- NaB2Cl7 [P4122], (100) surface: ML-r2SCAN E_surf 0.0 J m-2